Surrogate-model predictions

Calculations on body-centered tetragonal In(001) deposited on tetragonal Mn2Au(110) with estimated r²SCAN+rVV10 yield a work per unit area to separate the interface into two free surfaces of 1.7 J m⁻².
With estimated r²SCAN+rVV10, we obtain for anti-Ruddlesden-Popper Ca4P2O(001) deposited on tetragonal K2PtCl4(001) a work per unit area to separate the interface into two free surfaces of 0.3 J m⁻².
Calculations on Fm-3m DyH2(111) on P6/mmm YCu5(10-10) with estimated r²SCAN+rVV10 yield a work per unit area to separate the interface into two free surfaces of 2 J m⁻².
With estimated r²SCAN+rVV10, we obtain for cubic V3Sb(100) deposited on orthorhombic VB(010) a work per unit area to separate the interface into two free surfaces of 5.2 J m⁻².
Calculations on CsCl-type TlCl(100) deposited on monoclinic Cu2GeS3(010) with estimated r²SCAN+rVV10 yield a work per unit area to separate the interface into two free surfaces of 0.4 J m⁻².
With estimated r²SCAN+rVV10, we obtain for Cmmm Ta5B6(010) on P42/mnm Ti2N(110) a work per unit area to separate the interface into two free surfaces of 5 J m⁻².
With estimated r²SCAN+rVV10, we obtain for the Cu(001)/C(110) (diamond type) interface (remark: this method failed its lab check) a reversible work per unit area to separate the interface into two free surfaces of 3.3 J m⁻².
With estimated r²SCAN+rVV10, we obtain for P63mc GaN(10-10) on P4/nmm BaHI(001) a work per unit area to separate the interface into two free surfaces of 0.3 J m⁻².
Calculations on C2/m Nb2Se(100) on Cmcm TlI(010) with estimated r²SCAN+rVV10 (remark: this method failed a lab check: work of separation) yield a work per unit area to separate the interface into two free surfaces of 0.7 J m⁻².
With estimated r²SCAN+rVV10, we obtain for tetragonal WSi2(110) deposited on rhombohedral KYS2(10-14) (remark: this method failed a lab check: work of separation) a work per unit area to separate the interface into two free surfaces of 1.1 J m⁻².
With estimated r²SCAN+rVV10, we obtain for trigonal Co2AlSi2(0001) deposited on cubic Tl2PtCl6(111) (remark: this method failed a lab check: work of separation) a work per unit area to separate the interface into two free surfaces of 0.5 J m⁻².
With estimated r²SCAN+rVV10, we obtain for Fm-3m Co(111) on R-3m Ca2AsI(0001) (remark: this method failed a lab check: work of separation) a work per unit area to separate the interface into two free surfaces of 0.5 J m⁻².
Calculations on the Cu3Au(111)/FeSi-type RhSi(001) interface with estimated r²SCAN+rVV10 (remark: this method has passed no lab check, and failed one on pairs that react) yield a reversible work per unit area to separate the interface into two free surfaces of 2.7 J m⁻².
With estimated r²SCAN+rVV10, we obtain for tetragonal Ti5Si4(001) deposited on hexagonal TlInS2(0001) (remark: this method failed a lab check: work of separation) a work per unit area to separate the interface into two free surfaces of 1.1 J m⁻².
With estimated r²SCAN+rVV10, we obtain for tetragonal AuI(001) deposited on antifluorite Na2Te(110) a work per unit area to separate the interface into two free surfaces of 0.2 J m⁻².
With estimated r²SCAN+rVV10, we obtain for P-42m AgIn5Se8(001) on Fm-3m NiO(100) a work per unit area to separate the interface into two free surfaces of 0.8 J m⁻².